Machine-learning estimates, not calculations

At the estimated r2SCAN+rVV10 level, the Ir3Ge7(100)/CoGa3(001) interface shows a W_sep of 2.62 J m⁻². According to estimated r2SCAN+rVV10, the Pd7Se4(100)/TiAl3(112) interface has a W_sep of 3.1 J m⁻². At the estimated r2SCAN+rVV10 level, the WP2(010)/TiNb3O6(10-11) interface (remark: this method failed a lab check: work of separation) shows a W_sep of 0.85 J m⁻². According to estimated r2SCAN+rVV10, the ZrNi3(10-10)/TiH2(101) interface has a W_sep of 3.23 J m⁻². According to estimated r2SCAN+rVV10, Fm-3m Au(100) on Cmcm YSi(001) has a W_sep of 2.9 J m⁻². At the estimated r2SCAN+rVV10 level, the N-ended TaN(0001) (tungsten carbide type)–Ce(001) interface (remark: this method has passed no lab check, and failed one on pairs that react) shows a W_sep of 5.66 J m⁻². At the estimated r2SCAN+rVV10 level, the Al(111)/TaIr3(111) interface shows a W_sep of 4.93 J m⁻². According to estimated r2SCAN+rVV10, the Tm(0001)/PtGe(011) interface has a W_sep of 3.7 J m⁻². At the estimated r2SCAN+rVV10 level, C2/m Hf2Te(001) on Pm-3m Cu3Au(100) shows a W_sep of 1.88 J m⁻². According to estimated r2SCAN+rVV10, Pnnm CuSe2(010) on P-43m Cu3VS4(100) (remark: this method failed a lab check: work of separation) has a W_sep of 0.65 J m⁻². According to estimated r2SCAN+rVV10, the ZrPtGe(100)/LaMg2(100) interface has a W_sep of 2.67 J m⁻². At the estimated r2SCAN+rVV10 level, P6/mmm CoSn(0001) on P-3m1 ZrTe2(0001) shows a W_sep of 1 J m⁻². According to estimated r2SCAN+rVV10, Fd-3m LiGa(100) on Fd-3m LuRh2(110) has a W_sep of 3.14 J m⁻². According to estimated r2SCAN+rVV10, the Ge2ON2(010)/BeF2(10-10) interface has a W_sep of 1.91 J m⁻². According to estimated r2SCAN+rVV10, the TaN(10-11) [P-62m]/YB12(100) interface has a W_sep of 3.28 J m⁻². At the estimated r2SCAN+rVV10 level, Pm-3m CoGa(111) on Fd-3m LaNi2(110) shows a W_sep of 3.77 J m⁻². According to estimated r2SCAN+rVV10, the B-ended aluminium diboride-structured AlB2(0001)–Na(110) interface (remark: this method has passed no lab check, and failed one on pairs that react) has a W_sep of 2.02 J m⁻². According to estimated r2SCAN+rVV10, the Tc(10-11)/CuAl2(110) interface has a W_sep of 4.32 J m⁻². At the estimated r2SCAN+rVV10 level, Fm-3m YB12(111) on Pm-3m TmIn3(110) shows a W_sep of 2.69 J m⁻². At the estimated r2SCAN+rVV10 level, I41/amd MoB(001) on P6/mmm TaB2(10-12) shows a W_sep of 4.55 J m⁻². According to estimated r2SCAN+rVV10, Pm-3m MgAg(111) on Fm-3m Co2MnGe(110) has a W_sep of 2.41 J m⁻². At the estimated r2SCAN+rVV10 level, the Ir(110)/Li(100) interface shows a W_sep of 3.76 J m⁻². According to estimated r2SCAN+rVV10, Pnma ZrPtGe(100) on I-42m Cu2ZnGeSe4(001) (remark: this method failed a lab check: work of separation) has a W_sep of 2.67 J m⁻². At the estimated r2SCAN+rVV10 level, the Mg(0001)/BaAl2O4(0001) interface (remark: this method failed a lab check: work of separation) shows a W_sep of 1.12 J m⁻². At the estimated r2SCAN+rVV10 level, the TaN(11-20) [P-6m2]/Mg(10-10) interface shows a W_sep of 2.98 J m⁻². At the estimated r2SCAN+rVV10 level, P42/mnm ZnF2(110) on Fm-3m Li3Sb(100) shows a W_sep of 1.45 J m⁻². At the estimated r2SCAN+rVV10 level, the Nb(100)/hexagonal NbN(10-10) interface shows a W_sep of 3.8 J m⁻². According to estimated r2SCAN+rVV10, the ZrW2(111)/V5Si3(101) interface has a W_sep of 5.52 J m⁻². According to estimated r2SCAN+rVV10, the Pd2B(110)/TiB2(0001) interface has a W_sep of 4.31 J m⁻². According to estimated r2SCAN+rVV10, the Na(100)/TaNi2(001) interface has a W_sep of 1.8 J m⁻². At the estimated r2SCAN+rVV10 level, the BaF2(110)/ScN(100) interface shows a W_sep of 0.62 J m⁻². According to estimated r2SCAN+rVV10, P63/mmc Nb2GaC(10-10) on I-42d AgGaTe2(101) (remark: this method failed a lab check: work of separation) has a W_sep of 1.13 J m⁻².